Ca2Fe3Si [P63/mmc, no. 194] / ML-r²SCAN / ratio of absorption cross-section to particle volume for a small sphere suspended in water at wavelengths of 700 to 1350 nm: 5.37 μm²/μm³
CuPtZn2 [R3m, no. 160] / ML-r²SCAN / ratio of absorption cross-section to particle volume for a small sphere suspended in water at wavelengths of 700 to 1350 nm: 2.35 μm²/μm³
Ba4Sc4NbRuPt6 [P-6m2, no. 187] / ML-r²SCAN / ratio of absorption cross-section to particle volume for a small sphere suspended in water at wavelengths of 700 to 1350 nm: 5.96 μm²/μm³
CaLaPd2In4 [R3m, no. 160] / ML-r²SCAN / ratio of absorption cross-section to particle volume for a small sphere suspended in water at wavelengths of 700 to 1350 nm: 6.11 μm²/μm³
La2Hf5Cu2Pt4 [P42/mnm, no. 136] / ML-r²SCAN / ratio of absorption cross-section to particle volume for a small sphere suspended in water at wavelengths of 700 to 1350 nm: 5.35 μm²/μm³
Ca3LaMnSb3Pd10 [Pmmm] / ML-r²SCAN / ratio of absorption cross-section to particle volume for a small sphere suspended in water at wavelengths of 700 to 1350 nm: 6.02 μm²/μm³
Y4VCuSbTe [P2/m, no. 10] / ML-r²SCAN+rVV10 / ratio of absorption cross-section to particle volume for a small sphere suspended in water at wavelengths of 700 to 1350 nm: 7.47 μm²/μm³
Sn6Ge4W6C3 [P321, no. 150] / ML-r²SCAN / ratio of absorption cross-section to particle volume for a small sphere suspended in water at wavelengths of 700 to 1350 nm: 3.85 μm²/μm³
Pd5GaP2 [Immm, no. 71] / ML-r²SCAN / ratio of absorption cross-section to particle volume for a small sphere suspended in water at wavelengths of 700 to 1350 nm: 5.03 μm²/μm³
SrZnGe [C2/m, no. 12] / ML-r²SCAN / ratio of absorption cross-section to particle volume for a small sphere suspended in water at wavelengths of 700 to 1350 nm: 3.17 μm²/μm³
Sc3MgAu4 [R-3m, no. 166] / ML-r²SCAN / ratio of absorption cross-section to particle volume for a small sphere suspended in water at wavelengths of 700 to 1350 nm: 5.59 μm²/μm³
Ba2Mg3Tl6Sn9Au3 [I4/mmm, no. 139] / ML-r²SCAN / ratio of absorption cross-section to particle volume for a small sphere suspended in water at wavelengths of 700 to 1350 nm: 3.43 μm²/μm³
Mg6PdAl2 [P-62m] / ML-r²SCAN / ratio of absorption cross-section to particle volume for a small sphere suspended in water at wavelengths of 700 to 1350 nm: 2.29 μm²/μm³
CaZrCo2In4 [Amm2, no. 38] / ML-r²SCAN / ratio of absorption cross-section to particle volume for a small sphere suspended in water at wavelengths of 700 to 1350 nm: 4.87 μm²/μm³
BaTaCu2As3 [Pnma] / ML-r²SCAN / ratio of absorption cross-section to particle volume for a small sphere suspended in water at wavelengths of 700 to 1350 nm: 3.93 μm²/μm³
CuPdGa2 [Imm2, no. 44] / ML-r²SCAN / ratio of absorption cross-section to particle volume for a small sphere suspended in water at wavelengths of 700 to 1350 nm: 4.49 μm²/μm³
Rh4GaBi5 [C2/m, no. 12] / ML-r²SCAN / ratio of absorption cross-section to particle volume for a small sphere suspended in water at wavelengths of 700 to 1350 nm: 4.83 μm²/μm³
BaPd2Si2 [C2/m, no. 12] / ML-r²SCAN / ratio of absorption cross-section to particle volume for a small sphere suspended in water at wavelengths of 700 to 1350 nm: 7.00 μm²/μm³
ScZr3S6 [C2/m, no. 12] / ML-r²SCAN / ratio of absorption cross-section to particle volume for a small sphere suspended in water at wavelengths of 700 to 1350 nm: 18.4 μm²/μm³
Fe4Rh2Pd5 [C2/m, no. 12] / ML-r²SCAN / ratio of absorption cross-section to particle volume for a small sphere suspended in water at wavelengths of 700 to 1350 nm: 3.95 μm²/μm³
La3RhZn3Sn2 [Amm2] / ML-r²SCAN / ratio of absorption cross-section to particle volume for a small sphere suspended in water at wavelengths of 700 to 1350 nm: 4.97 μm²/μm³
Zr3Ni2Cr4 [C2/m, no. 12] / ML-r²SCAN / ratio of absorption cross-section to particle volume for a small sphere suspended in water at wavelengths of 700 to 1350 nm: 3.96 μm²/μm³
AgIrTe4 [P2/m, no. 10] / ML-r²SCAN+rVV10 / ratio of absorption cross-section to particle volume for a small sphere suspended in water at wavelengths of 700 to 1350 nm: 3.99 μm²/μm³
ThHfZr2As4 [R3m] / ML-r²SCAN / ratio of absorption cross-section to particle volume for a small sphere suspended in water at wavelengths of 700 to 1350 nm: 8.58 μm²/μm³
La2Cu4GaAl3 [P-4m2, no. 115] / ML-r²SCAN / ratio of absorption cross-section to particle volume for a small sphere suspended in water at wavelengths of 700 to 1350 nm: 6.08 μm²/μm³
Fe3AlSi2 [P-3m1, no. 164] / ML-r²SCAN / ratio of absorption cross-section to particle volume for a small sphere suspended in water at wavelengths of 700 to 1350 nm: 6.38 μm²/μm³
Sr4Ca5Al3Pt6Au6 [P2/m, no. 10] / ML-r²SCAN / ratio of absorption cross-section to particle volume for a small sphere suspended in water at wavelengths of 700 to 1350 nm: 6.45 μm²/μm³
Ta3Si [P4/mmm, no. 123] / ML-r²SCAN / ratio of absorption cross-section to particle volume for a small sphere suspended in water at wavelengths of 700 to 1350 nm: 4.07 μm²/μm³
SnCo4Al3 [P4/mmm] / ML-r²SCAN / ratio of absorption cross-section to particle volume for a small sphere suspended in water at wavelengths of 700 to 1350 nm: 7.28 μm²/μm³
Ca4InGa3Sb4 [C2/m, no. 12] / ML-r²SCAN / ratio of absorption cross-section to particle volume for a small sphere suspended in water at wavelengths of 700 to 1350 nm: 3.22 μm²/μm³
Ge4AuTe5 [I4/m] / ML-r²SCAN+rVV10 / ratio of absorption cross-section to particle volume for a small sphere suspended in water at wavelengths of 700 to 1350 nm: 1.80 μm²/μm³
ZrTi2Cu2Zn2 [C2/m, no. 12] / ML-r²SCAN / ratio of absorption cross-section to particle volume for a small sphere suspended in water at wavelengths of 700 to 1350 nm: 5.01 μm²/μm³